Estimates from a network trained on simulations for materials that may not exist.

* TlLu2F7 [Cmmm]: ML-r2SCAN + spin-orbit coupling r2SCAN gap with the coupling 5.19 eV
* Ba₂Sb₂TeO₁₀ [Pbca]: ML-r2SCAN + spin-orbit coupling r2SCAN gap with the coupling 3.15 eV
* RaSe₃ [Pc]: ML-r2SCAN + spin-orbit coupling r2SCAN gap with the coupling 0.97 eV
* Ag5MgTaO6 [P-31c]: ML-r2SCAN + spin-orbit coupling r2SCAN gap with the coupling 0.98 eV
* Y2TeS2 [R-3m]: ML-r2SCAN + spin-orbit coupling r2SCAN gap with the coupling 1.86 eV
* CaLaAs2S7 [Imma]: ML-r2SCAN + spin-orbit coupling r2SCAN gap with the coupling 0.73 eV
* C₁₀H₂₄ClN₂NaO₅ [C2]: ML-r2SCAN + spin-orbit coupling r2SCAN gap with the coupling 5.28 eV
* Ag₂HfBr₄Cl₂ [C2/m]: ML-r2SCAN + spin-orbit coupling r2SCAN gap with the coupling 2.64 eV
* KCaCoH₆ [F4̄3m]: ML-r2SCAN + spin-orbit coupling r2SCAN gap with the coupling 2.37 eV
* BiIn₂AlS₆ [C2/c]: ML-r2SCAN + spin-orbit coupling r2SCAN gap with the coupling 1.62 eV
* BaScBO4 [P21/m]: ML-r2SCAN + spin-orbit coupling r2SCAN gap with the coupling 4.31 eV
* Rb₃CaHg₂F₉ [P3̄m1]: ML-r2SCAN + spin-orbit coupling r2SCAN gap with the coupling 2.57 eV
* ZnSb₄(NH₃)₆S₇ [P1̄]: ML-r2SCAN + spin-orbit coupling r2SCAN gap with the coupling 2.06 eV
* CrO₂Cl₂ [Fdd2]: ML-r2SCAN + spin-orbit coupling r2SCAN gap with the coupling 2.26 eV
* GaF₃ [Im3̄]: ML-r2SCAN + spin-orbit coupling r2SCAN gap with the coupling 6.25 eV
* AgBi₃Se₅ [C2/m]: ML-r2SCAN + spin-orbit coupling r2SCAN gap with the coupling 0.08 eV
* Nb₉O₂₁(PO₄) [C2]: ML-r2SCAN + spin-orbit coupling r2SCAN gap with the coupling 2.65 eV
* Sr2CuO2Br [R-3m]: ML-r2SCAN + spin-orbit coupling r2SCAN gap with the coupling 2.86 eV
* BaHg₂GeSeS₃ [P1]: ML-r2SCAN + spin-orbit coupling r2SCAN gap with the coupling 1.54 eV
* ZrP2O7 [Pa-3]: ML-r2SCAN + spin-orbit coupling r2SCAN gap with the coupling 5.22 eV
* AcThN2I [Pmn21]: ML-r2SCAN + spin-orbit coupling r2SCAN gap with the coupling 2.11 eV
* CdSr₂NiO₆ [P2₁/c]: ML-r2SCAN + spin-orbit coupling r2SCAN gap with the coupling 0.53 eV
* Sr2HgP2 [Ibam]: ML-r2SCAN + spin-orbit coupling r2SCAN gap with the coupling 0.81 eV
* C₄H₃IClN₃ [C2/c]: ML-r2SCAN + spin-orbit coupling r2SCAN gap with the coupling 3.02 eV